Values estimated by a neural network for known or invented materials:

With ML-r²SCAN+U shifted to the HSE06 gap, we obtain for Sr3CuWO7 (I4mm) an absorption threshold for vertical transitions at α = 10 μm⁻¹ of 3.73 eV.
Calculations on Cs3PaS8 (I-42m) with ML-r²SCAN+rVV10 shifted to the HSE06 gap yield an absorption threshold for vertical transitions at α = 10 μm⁻¹ of 3.14 eV.
With ML-r²SCAN shifted to the HSE06 gap, we obtain for Ba3Bi2MoO9 (P-3m1) an absorption threshold for vertical transitions at α = 10 μm⁻¹ of 2.50 eV.
With ML-r²SCAN+U shifted to the HSE06 gap, we obtain for MnTl2F4 (I4/mmm) an absorption threshold for vertical transitions at α = 10 μm⁻¹ of 4.95 eV.
With ML-r²SCAN+rVV10 shifted to the HSE06 gap, we obtain for C20H14CuBr10O14S4 (P-1) an absorption threshold for vertical transitions at α = 10 μm⁻¹ of 4.47 eV.
With ML-r²SCAN+U shifted to the HSE06 gap, we obtain for LiNiCrF6 (P42nm) an absorption threshold for vertical transitions at α = 10 μm⁻¹ of 7.10 eV.
With ML-r²SCAN+rVV10 shifted to the HSE06 gap, we obtain for CsCaSbCl6 (P312) an absorption threshold for vertical transitions at α = 10 μm⁻¹ of 4.57 eV.
Calculations on K3AsSe4 (Pnma) with ML-r²SCAN+rVV10 shifted to the HSE06 gap yield an absorption threshold for vertical transitions at α = 10 μm⁻¹ of 2.87 eV.
Calculations on Li3MoN3 (P1) with ML-r²SCAN shifted to the HSE06 gap yield an absorption threshold for vertical transitions at α = 10 μm⁻¹ of 3.25 eV.
Calculations on Hg3TiTe2F6 (R-3m) with ML-r²SCAN+rVV10 shifted to the HSE06 gap yield an absorption threshold for vertical transitions at α = 10 μm⁻¹ of 3.38 eV.
With ML-r²SCAN+rVV10 shifted to the HSE06 gap, we obtain for RbSrVS4 (P21/m) an absorption threshold for vertical transitions at α = 10 μm⁻¹ of 2.86 eV.
Calculations on RaSr2As2 (P-3m1) with ML-r²SCAN+rVV10 shifted to the HSE06 gap yield an absorption threshold for vertical transitions at α = 10 μm⁻¹ of 2.43 eV.
Calculations on RbMgH2Cl (Amm2) with ML-r²SCAN shifted to the HSE06 gap yield an absorption threshold for vertical transitions at α = 10 μm⁻¹ of 5.72 eV.
Calculations on BaCaNiF7 (P21/c) with ML-r²SCAN+U shifted to the HSE06 gap yield an absorption threshold for vertical transitions at α = 10 μm⁻¹ of 4.54 eV.
With ML-r²SCAN+rVV10 shifted to the HSE06 gap, we obtain for Rb3NaCu2P2 (Pm) an absorption threshold for vertical transitions at α = 10 μm⁻¹ of 2.36 eV.
With ML-r²SCAN+U shifted to the HSE06 gap, we obtain for pyrochlore Mn2Sc2O7 an absorption threshold for vertical transitions at α = 10 μm⁻¹ of 3.55 eV.